A fitted model's guesses for materials that may not exist (not first-principles results)

1. Sr2PdSn2 (C2/m): ML-r2SCAN meta-GGA plasma frequency ω_p 3.0 eV
2. Y5Ga2Si2 (Cmce), neutral Ga vacancy, Ga-rich: ML-r2SCAN meta-GGA defect formation energy 1.8 eV
3. a-Al–Si–Hf–Ti–O (13.9 at.% Al, 11.4 at.% Si, 8.2 at.% Hf, 2.1 at.% Ti and 64.3 at.% O): ML-r²SCAN+rVV10 (remark: a learned potential made the glass) mass density (ρ) 4.4 g/cc
4. PrTiTcBPt5 (P4/nmm): ML-r2SCAN meta-GGA formation energy per atom -0.8 eV per atom
5. BaMnMoO6 (11-22) (P312), from the bulk band edges: ML-HSE06 hybrid DFT ionization potential (IP) 7.6 eV
6. Fm-3m Li2S(110) on P63mc MoN(10-10): ML-r²SCAN+rVV10 (remark: this method failed a lab check) W_sep 1.3 J m⁻²
7. barium tungsten oxide (P4/nbm), V(O): ML-HSE06 hybrid DFT (remark: further charges may be stable) (0/+1) level relative to the valence band maximum 3.5 eV
8. YZn12/F-terminated diamond(110) interface: ML-r2SCAN meta-GGA interface energy -3.9 J m⁻²